Approximate values from a learned model for real and hypothetical materials:

hexagonal cadmium selenide [P63mc], interstitial K
functional: ML-r²SCAN, against HSE06's band edges
depth of the defect's deepest level from the nearer band edge: 0.127 eV

monoclinic diindium pentatelluride [Cc], interstitial H
functional: ML-r²SCAN+rVV10, against HSE06's band edges
depth of the defect's deepest level from the nearer band edge: 0.55 eV

rhombohedral In3RhO6 [R-3], Rh self-interstitial
functional: ML-r²SCAN, against HSE06's band edges
depth of the defect's deepest level from the nearer band edge: 1.07 eV

Ag2GeTe2Se [Cmc21], interstitial Fe
functional: ML-r²SCAN+rVV10, against HSE06's band edges
depth of the defect's deepest level from the nearer band edge: 0.167 eV

HfZr3O8 [I-42m], interstitial I
functional: ML-r²SCAN, against HSE06's band edges
depth of the defect's deepest level from the nearer band edge: 2.26 eV

cubic Sc2GeSe4 [Fd-3m], Ta-for-Se substitution
functional: ML-r²SCAN+rVV10, against HSE06's band edges
depth of the defect's deepest level from the nearer band edge: 0.350 eV

monoclinic Sb2AsS2 [C2/m], interstitial H
functional: ML-r²SCAN+rVV10, against HSE06's band edges
depth of the defect's deepest level from the nearer band edge: 0.134 eV

wurtzite-derived BeCN2, interstitial H
functional: ML-r²SCAN, against HSE06's band edges
depth of the defect's deepest level from the nearer band edge: 2.93 eV

rhombohedral GaAlAsP [R3m], Pd-for-Al substitution
functional: ML-r²SCAN, against HSE06's band edges
depth of the defect's deepest level from the nearer band edge: 0.92 eV

ZnSe [P63mc], Sn on Se's site
functional: ML-r²SCAN, against HSE06's band edges
depth of the defect's deepest level from the nearer band edge: 1.20 eV

orthorhombic BaTa6O16 [Amm2], As-for-O substitution
functional: ML-r²SCAN, against HSE06's band edges
depth of the defect's deepest level from the nearer band edge: 1.34 eV

monoclinic CuHgBeAlTe4 [Pc], interstitial In
functional: ML-r²SCAN, against HSE06's band edges
depth of the defect's deepest level from the nearer band edge: 0.67 eV

BiAl(BO3)2 [R-3c], interstitial O
functional: ML-r²SCAN, against HSE06's band edges
depth of the defect's deepest level from the nearer band edge: 1.71 eV

orthorhombic CdZn4Se4S [Imm2], Pd-for-Zn substitution
functional: ML-r²SCAN, against HSE06's band edges
depth of the defect's deepest level from the nearer band edge: 0.93 eV

monoclinic aluminum niobate [C2/m], Be-for-Al substitution
functional: ML-r²SCAN, against HSE06's band edges
depth of the defect's deepest level from the nearer band edge: 1.58 eV

Sm2As4O9 [P-1], Ge on As's site
functional: ML-r²SCAN+rVV10, against HSE06's band edges
remark: 4f levels left out
depth of the defect's deepest level from the nearer band edge: 1.82 eV